monoclinic GaZnBaF₇(1 0 1̄) slab (space group P2₁/c), from the bulk band edges
functional: ML-HSE06
ionisation energy: 9.89 eV

amorphous SiO₂–HfO₂ dielectric stack incorporating a layer of P–La–O with cation fractions of 50% P and 50% La
functional: ML-r²SCAN
remark: a learned potential made the glass; this method failed a lab check; the HfO2 is largely crystalline
shift in threshold voltage: -0.494 V

TiTcBiO7 (space group P-4n2)
functional: ML-r²SCAN
remark: without LO-TO splitting
highest Γ-point phonon frequency: 938 cm⁻¹

tetragonal VCa₂O₄ (space group I4/mmm), native vanadium interstitial, in the growth that favours it most
functional: ML-r²SCAN with HSE06 band edges
remark: further charges may be stable
defect formation energy E^f for a mid-gap Fermi level: 1.42 eV

melt-quenched amorphous Zr-Bi-O (cation ratio Zr:Bi = 72:28)
functional: ML-r²SCAN with HSE06's shift
remark: a learned potential made the glass; this method failed a lab check
predicted E_Tauc: 3.97 eV

melt-quenched amorphous gallium-tellurium-selenium-sulfur (21 at.% Ga, 43 at.% Te, 16 at.% Se and 20 at.% S)
functional: ML-r²SCAN+D3
remark: a learned potential made the glass
per-atom formation energy: -0.25 eV per atom

amorphous molybdenum-tungsten-manganese-boron (34 at.% Mo, 19 at.% W, 17 at.% Mn and 30 at.% B)
functional: ML-r²SCAN
remark: a learned potential made the glass
ρ: 10.72 g/cm³

hexagonal Pt₂Ge(101̄0) covered by orthorhombic platinum silicide (101)
functional: ML-r²SCAN+rVV10
remark: this method failed a lab check
work of separation per unit area: 3.07 J/m²

double perovskite tricalcium tungstate (010) contacted by tetragonal titanium diantimonide (101)
functional: ML-r²SCAN+rVV10 with HSE06 band edges
remark: this method failed a lab check
n-type barrier height: 0.47 eV

trigonal Pa₂MgBa₃O₉ (space group P3̄m1)
functional: ML-r²SCAN
me*: 19.6 m₀

rhombohedral ZnFeMnN(0001) slab (space group R3m)
functional: ML-r²SCAN
specific surface energy: 1.46 J/m²

cubic Mn₃CdS₄ (space group P4̄3m)
functional: ML-r²SCAN+rVV10
G-modulus: 17.6 GPa